Machine-learning estimates (not simulated directly).

monoclinic Ba2Mn2Si2C (C2/m, No. 12) was studied in ML-HSE, where its predicted energy gap equals 0.00 eV.
Within ML-r2SCAN+rVV10, Ta(110) on Mo2N(001) (anti-anatase structure) (remark: this method failed a lab check) is found to have a work of separation W_sep of 4.51 J m-2.